Surrogate-model predictions for possibly hypothetical materials:

Calculations on Mg$_2$Ca$_2$OSe$_2$F$_2$ (space group I4/mmm) with ML-DFT-r2SCAN yield a formation energy from the elements of -2.85 eV atom⁻¹. With ML-r2SCAN+rVV10 with HSE06 band edges, we obtain for a rhombohedral GaBO$_3$ (10$\bar{1}$1)/hexagonal CdSe (0001)A heterostructure a valence-band edge of the film above that of the substrate of -2.97 eV. With ML-DFT-r2SCAN, we obtain for a-HfO$_2$ with an AlSc metal gate (remark: a learned potential made the glass) a work of separation W$_{sep}$ without relaxation of 3.25 J/m^2. Calculations on amorphous Co64Si19Ta17 with ML-DFT-r2SCAN (remark: a learned potential made the glass) yield a formation energy of -0.13 eV atom⁻¹. Calculations on Hf$_4$Cr$_5$InCuC$_4$ (space group P$\bar{6}$m2) with ML-DFT-r2SCAN yield a bulk modulus B of 152 GPa. With ML-r2SCAN+rVV10, we obtain for glassy Ge$_{0.1}$Se$_{0.59}$S$_{0.31}$ (remark: a learned potential made the glass) a density of 3.53 g/cc. With ML-r2SCAN+rVV10, we obtain for a monoclinic ZrS$_3$ (001)/tetragonal CuInS$_2$ (110) junction (remark: this method failed a lab check) an interface separation energy of 0.30 J/m^2. With ML-r2SCAN with HSE06 band edges, we obtain for V$_3$Pt deposited on CdTe (110) (remark: this method failed a lab check) a Schottky barrier height for electrons of 0.02 eV. Calculations on Ga$_2$SiO$_5$ (space group Cmc2$_1$) with ML-DFT-HSE06 yield an estimated energy gap of 5.33 eV. With ML-DFT-r2SCAN, we obtain for NdV$_4$Fe$_3$O$_{16}$ (space group Cmcm) a low-frequency dielectric constant of 16.0. Calculations on PtTa on amorphous SiO2 with ML-DFT-r2SCAN (remark: a learned potential made the glass) yield a work of separation W$_{sep}$ without relaxation of 1.35 J/m^2. Calculations on a (1 0 0)-oriented Li$_2$SrS$_2$ surface (space group C2/m) with an ML model of the study of adsorption in HSE06+D4 (starting from r2SCAN+rVV10's structures) yield an E$_{ads}$(S) from HSE06+D4 of 0.29 eV.